A fitted model's guesses for possibly hypothetical materials (not first-principles results):

[ML-r²SCAN] magnesium nitride (R-3c, No. 167): Debye temperature = 791 K
[ML-r²SCAN] BaGeLi2Mg (Imm2, No. 44): Debye temperature = 277 K
[ML-r²SCAN] NiO12Sn4Sr3 (Im-3, No. 204): Debye temperature = 536 K
[ML-r²SCAN] KMgO4Sb (P2_1/c, No. 14): Debye temperature = 425 K
[ML-r²SCAN] PtRuV2 (P2_1/m, No. 11): Debye temperature = 401 K
[ML-r²SCAN] Mn2Nb13Pd21Y4 (I-4m2, No. 119): Debye temperature = 318 K
[ML-r²SCAN] CaSn4 (I4/mmm, No. 139): Debye temperature = 163 K
[ML-r²SCAN] NbO6SbSr (P-31m, No. 162): Debye temperature = 406 K
[ML-r²SCAN] Sc11ZnCu6Ni2 (Fmmm): Debye temperature = 367 K
[ML-r²SCAN] GaNiPd5 (P2_1, No. 4): Debye temperature = 286 K
[ML-r²SCAN] MgTi3Zn (Cmcm, No. 63): Debye temperature = 408 K
[ML-r²SCAN] B6Nb9Ni5Pt10 (R-3, No. 148): Debye temperature = 385 K